Within ML-r2SCAN+rVV10 with HSE06 band edges, titanium aluminide (101) bonded to yttrium tantalate (010) (M′-fergusonite type) is found to have an n-type Schottky barrier height of 0.96 eV.

Within ML-r2SCAN, the (112) face of ZrMn6Ge6 (Immm) is found to have a work function Φ of 4.41 eV.

CoRhGe (Pnma) was studied in ML-r2SCAN, where its B_0 equals 193 GPa.

Within ML-r2SCAN+rVV10, C10H14N2O6S2 (P21/c) is found to have an average electron effective mass of 4.9 m_e.